Co₃Cu₁₂AgRu₂ in Cmmm, #65 / ML-r2SCAN, from the Fermi surface / mean plasma frequency 3.83 eV
Ba2CuTe2F2 in P-4m2 / ML-r2SCAN+rVV10 / plasma frequency 2.16 eV
Mg₅Ni₈Ag₄Rh₂₁ in P4/mmm, #123 / ML-r²SCAN / plasma frequency 4.28 eV
Nb₆Ir₃S₈ in Imm2, #44 / ML-r²SCAN / plasma frequency 1.79 eV
VNi₂Al₅ in I4/mmm, #139 / ML-r²SCAN / plasma frequency 3.32 eV
Mg₃PdGa₂ in Immm, #71 / ML-r²SCAN / plasma frequency 5.91 eV
Li₄CrNi₃Pd₂ in Pm, #6 / ML-r²SCAN / plasma frequency 3.05 eV
Hf₆Ti₄Zn₅N₅ in Cmcm, #63 / ML-r²SCAN / plasma frequency 2.42 eV